Neural-network predictions for known or invented materials (not calculations):

With ML-r²SCAN, we obtain for the Si(110)–Mo2B interface, with segregated Ga an interface energy of 1.1 J/m2.

With ML-r²SCAN, we obtain for the GaN(0001)–Y2C interface an interface energy of -1.3 J/m2.

With ML-r²SCAN, we obtain for the diamond(111)–ScSe interface an interface energy of 2.7 J/m2.

With ML-r²SCAN, we obtain for ScZn on InGaAs2(001) an interface energy of -0.8 J/m2.

Calculations on the 3C-SiC(110)–NiZn interface with ML-r²SCAN yield an interface energy of 2.0 J/m2.

Calculations on the F-terminated diamond(110)–WB2 interface with ML-r²SCAN yield an interface energy of -2.6 J/m2.

With ML-r²SCAN, we obtain for the CdS(0001)–Nb4N5 interface an interface energy of 0.8 J/m2.

With ML-r²SCAN, we obtain for the SiGe(110)–Ti2AlC interface an interface energy of -0.2 J/m2.